Estimates, from a fitted model

For each compound: ML-estimated Young's modulus [GPa]; ML-estimated hardness [GPa]; ML-estimated bulk modulus B [GPa]; ML-estimated enthalpy of formation [eV per atom]
hexagonal Nb0.3Mn2.7 (P63/mmc, No. 194) is 199, 7.8, 130, -0.09
InTa4C3 is 317, 6.1, 240, -0.62
Ta0.1Cu0.9N is 109, 5.4, 130, 0.23
Ca0.9Ir0.1 is 23.7, 0.77, 21, -0.15
Ni16Fe6B7 is 232, 8.9, 220, -0.26
TaCr4Cl4N is 84, 4.26, 60, -0.98
Nb2Sn0.7Li0.3C is 231, 4.07, 170, -0.51
Zr0.8Ti3.2InN3 is 274, 3.44, 200, -1.52
monoclinic P6N0.26O12.74 (C2/m, No. 12) is 53, 5.8, 33, -2.24
Co2Pr3S2O3 is 134, 6.1, 100, -2.40
Cl3O4 is 16.9, 0.83, 10, -0.03
Nb0.9Hf0.1 is 87, 1.63, 160, -0.04
GaTi3C is 248, 8.4, 150, -0.69
Au3Sn is 60, 2.03, 120, -0.10
Al0.8664Mg0.044Hf0.044In0.0456N is 267, 15.5, 190, -1.55
Ni0.0324Ti0.5076Mo0.22V0.24C is 447, 27.1, 270, -0.67